amorphous Zr56Ca33B8P3 by ML-DFT-r2SCAN (remark: a learned potential made the glass) -> density 3.96 g/cm³